Estimated by a model fitted to DFT

| crystal | functional | remark | work of separation [J/m^2] |
|---|---|---|---|
| P63/mmc NbSe2(0001) grown on I-42d AgInTe2(110) | surrogate r2SCAN+rVV10 | this method failed a lab check: work of separation | 0.27 |
| R-3c InF3(0001) on P3121 Se(10-10) | surrogate r2SCAN+rVV10 | - | 0.3 |
| Pnma BaCO3(100) grown on P-3m1 MgBe2N2(0001) | surrogate r2SCAN+rVV10 | - | 0.6 |
| Pm-3m TmTl(110) on I4/mmm Ba4As2O(001) | surrogate r2SCAN+rVV10 | this method failed a lab check: work of separation | 0.94 |
| I4/mmm TiH2(101) grown on P4/mbm V3B2(110) | surrogate r2SCAN+rVV10 | - | 3.69 |
| P6/mmm ThNi2(0001) grown on Pm-3m NiAl(110) | surrogate r2SCAN+rVV10 | - | 3.71 |
| Im-3m W(111) on R-3 ZnGeO3(0001) | surrogate r2SCAN+rVV10 | this method failed a lab check: work of separation | 2.09 |
| Cmcm Hf3AlN(010) grown on I4/mmm OsAl2(101) | surrogate r2SCAN+rVV10 | this method failed a lab check: work of separation | 5.18 |
| I-42m V3S(100) grown on Fm-3m Pd(110) | surrogate r2SCAN+rVV10 | - | 3.99 |
| Pm-3m MgAg(100) grown on Fm-3m Co(100) | surrogate r2SCAN+rVV10 | - | 2.52 |
| Pm-3m TbZn(110) on Fd-3m ZnGa2O4(100) | surrogate r2SCAN+rVV10 | this method failed a lab check: work of separation | 3.25 |
| P63/mmc Ti2InN(0001) grown on Fm-3m Co2FeSi(111) | surrogate r2SCAN+rVV10 | - | 5.3 |
| Fd-3m Ti2C(100) on Fm-3m KCl(100) | surrogate r2SCAN+rVV10 | this method failed a lab check: work of separation | 0.47 |
| Ni(001) in contact with N-ended Ta2N(−12−11) | surrogate r2SCAN+rVV10 | this method has passed no lab check, and failed one on pairs that react | 4.21 |
| Pmmn CuTe(001) grown on Pm-3m SrMg(100) | surrogate r2SCAN+rVV10 | - | 1.62 |
| Pm-3m BaMoO3(110) on Fd-3m SrPd2(111) | surrogate r2SCAN+rVV10 | - | 1.25 |